Neural-network predictions for possibly hypothetical materials (not calculations)

ML-r2SCAN meta-GGA run on ScCo2Al (R-3m), (11-23) surface finished: surface energy = 1.93 J/m^2
ML-r2SCAN meta-GGA run on Ti2SnO4 (Cmmm) finished: estimated band gap = 0.00 eV
ML-r2SCAN meta-GGA run on Cs2(BF4)F (C2/c), (11-1) surface finished: valence band maximum below the vacuum level = 7.12 eV
ML-r2SCAN meta-GGA run on crystalline HfC on amorphous HfSiO4 (remark: a learned potential made the glass) finished: work of separation W_sep without relaxation = 1.23 J/m^2
ML-r²SCAN+rVV10 run on Rb2SnS2 (Ibam) finished: elastic shear modulus = 6.6 GPa
ML-HSE06 hybrid DFT run on Ba6Te3OS2 (C2/m) finished: estimated band gap = 2.36 eV
ML-r²SCAN+rVV10 run on film of Ni3P(100) on Cu2ZnSnS4(100) (remark: this method failed a lab check) finished: ideal work of separation (W_sep) = 1.87 J/m^2
ML-r²SCAN+rVV10 run on K2Bi3 (Fmmm) finished: B0 = 18.7 GPa
ML-r2SCAN meta-GGA run on Ca2FeAs2 (Cmc21) finished: B0 = 54 GPa
ML-DFT-LDA run on Ti3OPa (Imm2), (010) surface finished: work function φ = 3.79 eV
ML-r²SCAN+rVV10 run on InCr3S5 (C2/m), (101) surface plane finished: valence band maximum below the vacuum level = 5.22 eV
ML-r2SCAN meta-GGA run on Ba4As3Se (I4/mmm) finished: resistivity ρ at 300 K = 89 μΩ·cm
ML-r2SCAN meta-GGA run on La2Pd2O5 (P42/m) finished: elastic shear modulus = 55 GPa
ML-r2SCAN meta-GGA run on amorphous Zr57Fe11Ta13Te19 (remark: a learned potential made the glass; the modulus is about 15% above a fully relaxed glass's) finished: Young's modulus E = 77 GPa
ML-r2SCAN meta-GGA run on Hf3Ti10Mo6 (P63/mmc), (11-22) surface plane finished: surface energy = 2.29 J/m^2
ML-r2SCAN meta-GGA run on a-Fe0.7Ta0.23Ni0.07 (remark: a learned potential made the glass) finished: energy of formation = 0.11 eV per atom
ML-HSE06 + spin-orbit coupling run on AlAs0.625Sb0.375/MgSe on InP(001) (remark: this method failed a lab check) finished: conduction band offset (MgSe relative to AlAs0.625Sb0.375) = -0.04 eV
ML-HSE06 + spin-orbit coupling run on In0.75Al0.25As0.375P0.625/ZnS0.3125Te0.6875 heterojunction, strained to InP (001) (remark: this method failed a lab check) finished: conduction band offset (ZnS0.3125Te0.6875 relative to In0.75Al0.25As0.375P0.625) = 0.46 eV
ML-RPBE run on Ti4Nb8Sn3W3C6 (P42/nnm), (113) surface plane finished: DFT (RPBE) adsorption energy for H* = -0.92 eV
ML-HSE06 on a learned potential's paths run on Y2Si4CN6 (P21/c), migration of the Si interstitial, ion charge: 2, path: the easiest finished: activation energy for migration = 1.18 eV
ML-HSE06 hybrid DFT run on NASICON-type magnesium titanium phosphate finished: ε∞ = 3.27
ML-r2SCAN meta-GGA run on La2Nb2CuAg2Pt (C2/m) finished: estimated band gap = 0.00 eV
ML-r2SCAN meta-GGA run on non-crystalline La0.55Al0.34Si0.11O1.555 (remark: a learned potential made the glass) finished: estimated electronic gap counting tail states = 4.17 eV
ML-r2SCAN meta-GGA run on TiFe2Co2Rh (P4/nmm), (100) surface plane finished: surface energy = 2.44 J/m^2